# Neural-network predictions for materials that may not exist (not simulated directly)

## orthorhombic Hf2VO4 (space group Fdd2)
ML-r²SCAN+U results
optical birefringence at 589 nm: 0.47

## tetragonal BaAuF4 (space group I4/mcm)
ML-r²SCAN shifted to the HSE06 gap results
optical birefringence at 589 nm: 0.074

## tetragonal copper gallium disulfide (space group I-42d)
an ML model of an independent-particle absorption spectrum (r²SCAN+rVV10, shifted to HSE06's gap) results
optical birefringence at 589 nm: 0.034

## double perovskite strontium yttrium niobate
ML-r²SCAN shifted to the HSE06 gap results
optical birefringence at 589 nm: 0.0120

## Sn7WO16 (space group C2)
ML-r²SCAN+U shifted to the HSE06 gap results
optical birefringence at 589 nm: 0.194

## Na3Li3HgBr8 (space group R-3m)
ML-r²SCAN+rVV10 shifted to the HSE06 gap results
optical birefringence at 589 nm: 0.0198

## trigonal K2NaIrBr6 (space group P-3m1)
an ML model of an independent-particle absorption spectrum (r²SCAN+rVV10, shifted to HSE06's gap) results
optical birefringence at 589 nm: 0.0178

## Li4TaSb3O8 (space group P63/mmc)
ML-r²SCAN+U shifted to the HSE06 gap results
optical birefringence at 589 nm: 0.80

## orthorhombic Ag3H3Br2F4 (space group Cmmm)
ML-r²SCAN shifted to the HSE06 gap results
optical birefringence at 589 nm: 0.101

## monoclinic Ir3P5 (space group P2_1/c)
ML-r²SCAN shifted to the HSE06 gap results
optical birefringence at 589 nm: 0.42

## monoclinic MgInS2Br (space group P2_1/m)
ML-r²SCAN+rVV10 shifted to the HSE06 gap results
optical birefringence at 589 nm: 0.127

## triclinic Nb2CuNi2PtF20 (space group P-1)
ML-r²SCAN+rVV10 shifted to the HSE06 gap results
optical birefringence at 589 nm: 0.027

## orthorhombic SrGe3Se2S2 (space group C222_1)
ML-r²SCAN shifted to the HSE06 gap results
optical birefringence at 589 nm: 0.66

## C16H16IO2Tc (space group P-1)
ML-r²SCAN+rVV10 shifted to the HSE06 gap results
optical birefringence at 589 nm: 0.140

## monoclinic C15H10Cl3NO2 (space group P2_1)
ML-r²SCAN+rVV10 shifted to the HSE06 gap results
optical birefringence at 589 nm: 0.34

## B2H4Br2O6Pb2S2 (space group C2/c)
ML-r²SCAN+rVV10 shifted to the HSE06 gap results
optical birefringence at 589 nm: 0.117